Surrogate-model predictions

With ML-predicted r²SCAN+rVV10, we obtain for η′-Cu6Sn5(100) with a tetragonal TaAs(001) overlayer an interfacial work of separation of 3.16 J/m2.

With ML-predicted r²SCAN+rVV10, we obtain for R-3 ZnTiO3(0001) on P-3m1 SrMg2As2(0001) an interfacial work of separation of 1.53 J/m2.

Calculations on Ir(111) deposited on Mo2N(100) (anti-anatase structure) with ML-predicted r²SCAN+rVV10 (remark: this method has passed no lab check, and failed one on pairs that react) yield an interfacial work of separation of 4.23 J/m2.

With ML-predicted r²SCAN+rVV10, we obtain for tetragonal Cu2CdSnS4(001) with an α-Pa(110) overlayer (remark: this method failed a lab check: work of separation) an interfacial work of separation of 3.24 J/m2.

With ML-predicted r²SCAN+rVV10, we obtain for orthorhombic Cs2Se3(110) with a cubic Li3Sb(111) overlayer an interfacial work of separation of 0.56 J/m2.

With ML-predicted r²SCAN+rVV10, we obtain for cubic ScN(100) with a tetragonal BaSe3(001) overlayer an interfacial work of separation of 0.52 J/m2.

Calculations on trigonal La2O2Se(0001) with a cubic DyH2(110) overlayer with ML-predicted r²SCAN+rVV10 (remark: this method failed a lab check: work of separation) yield an interfacial work of separation of 0.94 J/m2.

Calculations on rhombohedral Bi2Se3(0001) with a monoclinic Pt6Si5(001) overlayer with ML-predicted r²SCAN+rVV10 (remark: this method failed a lab check: work of separation) yield an interfacial work of separation of 0.84 J/m2.